Machine-learning estimates, not calculations

Calculations on a niobium atom occupying a molybdenum site paired with a nickel atom at an interstitial site in molybdenite (MoS2) in P63/mmc with surrogate HSE06 yield a binding energy for E_F pinned at mid-gap of 0.54 eV.

With ML-predicted HSE06, we obtain for a vanadium interstitial defect complexed with a Li interstitial defect in fluorite CeO2 a complex binding energy (Li_{i}^{+1} + vanadium_{i}^{+2} → (Li_{i}–vanadium_{i})^{+3}, positive if bound) of 0.02 eV.

Calculations on B in place of one Ga atom paired with Si in place of one Ga atom in β-Ga2O3 with estimated HSE06 yield a binding energy associated with B_Ga(+1) + Si_Ga(+1) → B_Ga–Si_Ga(+2) of -0.13 eV.

Calculations on substitutional sodium on the tungsten sublattice next to substitutional silicon on the sulfur sublattice in bulk 2H-WS2 with ML-HSE06 yield a complex binding energy, Na_W(-1) + Si_S(0) + h⁺ → Na_W–Si_S(0) of 1.98 eV.

With surrogate HSE06, we obtain for Hf on O's site next to Mn on Hf's site in monoclinic HfO2 a binding energy (positive if they attract) (Hf_O(-1) + Mn_Hf(-3) → Hf_O–Mn_Hf(-4)) of 1.24 eV.

Calculations on one Ta atom in place of a host Si atom with interstitial Fe as its nearest neighbour in sinoite (Si2N2O) with surrogate HSE06 yield a binding energy with pair and constituents neutral of 0.97 eV.

With ML-predicted HSE06, we obtain for the Br_O-Sn_Zn complex in wurtzite ZnO in P63mc a binding energy associated with Br_O(+1) + Sn_Zn(+1) + e⁻ → Br_O–Sn_Zn(+1) of -0.4 eV.

With estimated HSE06, we obtain for the Ta-on-Zr substitution as a nearest neighbour of the W_Zr substitutional defect in monoclinic ZrO2 a pair binding energy at total charge -2 of 0.15 eV.

Calculations on the first-neighbour pair formed by an extra Cu atom between lattice sites and Al at a site normally held by C in diamond with ML-HSE06 yield a binding energy associated with Al_C(-1) + Cu_i(+1) → Al_C–Cu_i(0) of 1.73 eV.

Calculations on a vacancy of Ga next to interstitial Ni in zinc-blende GaAs with estimated HSE06 yield a binding energy of the neutral pair of 1.57 eV.

Calculations on Cd substituting for La and an interstitial H atom on neighbouring sites in rhombohedral LaAlO3 in R-3c with ML-estimated HSE06 yield a binding energy of the +1 complex of 0.53 eV.

Calculations on the Si_In-Ti_In complex in bixbyite In2O3 in Ia-3 with ML-estimated HSE06 yield a fixed-charge binding energy (q = +2) of -0.03 eV.